| Crystal | Symmetry | System | Method | Remark | Result |
|---|---|---|---|---|---|
| tetragonal MnHgCd2Se4 | I-42m, tetragonal | Cd antisite on the Hg site, under the most favorable growth conditions for the defect | ML-r2SCAN+rVV10 with HSE06 band edges | further charges may be stable | formation energy with Fermi level at valence band top (charge +2) 0.82 eV |
| hexagonal K3Ce2I9 | P63/mmc, hexagonal | - | ML-r2SCAN+rVV10 shifted to the HSE06 gap | - | birefringence at long wavelengths 0.0206 |
| monoclinic Ga4N2S3 | C2/m, monoclinic | - | ML-DFT-r2SCAN | - | strongest infrared line 580 cm-1 |
| trigonal CaW2O6 | P-31m, trigonal | for T = 300 K | ML-DFT-r2SCAN | - | lattice thermal conductivity (c) 2.85 W/(m K) |